Surrogate-model predictions

| Formula | Method | Remark | Work of separation W<sub>sep</sub> [J m-2] |
|---|---|---|---|
| TaAs<sub>2</sub>(20-1)/trigonal La<sub>2</sub>O<sub>3</sub>(0001) | ML-r²SCAN+rVV10 | this method failed a lab check: work of separation | 0.93 |
| V(110) on N-ended Ti3AlN(001) (antiperovskite structure) | ML-r²SCAN+rVV10 | this method has passed no lab check, and failed one on pairs that react | 3.98 |
| LaInO<sub>3</sub>(100)/PrBr<sub>3</sub>(10-10) | ML-r²SCAN+rVV10 | - | 0.54 |
| I4/mmm In(001) on Pnnm InS(100) | ML-r²SCAN+rVV10 | this method failed a lab check: work of separation | 0.34 |
| MnPt(101)/tetragonal PbTiO<sub>3</sub>(100) | ML-r²SCAN+rVV10 | this method failed a lab check: work of separation | 1.48 |
| Fe<sub>3</sub>Al(110)/Al(100) | ML-r²SCAN+rVV10 | - | 3.24 |
| Pb(110)/Pr<sub>2</sub>O<sub>2</sub>Te(101) | ML-r²SCAN+rVV10 | this method failed a lab check: work of separation | 0.55 |
| Mo<sub>2</sub>N(001)/TaIr<sub>3</sub>(100) | ML-r²SCAN+rVV10 | - | 4.69 |
| YSe(100)/Ni<sub>3</sub>P(100) | ML-r²SCAN+rVV10 | - | 2.4 |
| Im-3m Mo(110) on P63/mmc Ru(10-10) | ML-r²SCAN+rVV10 | - | 5.74 |
| TaAs(103)/CoPt(101) | ML-r²SCAN+rVV10 | - | 2.8 |
| CoSn(10-10)/AgGaSe<sub>2</sub>(101) | ML-r²SCAN+rVV10 | this method failed a lab check: work of separation | 1.48 |